formula, symmetry, theory, estimated band gap [eV]
ordered Cs0.75Rb0.25ZrAg2Br6, P2_1/c, ML-r2SCAN+U, 1.3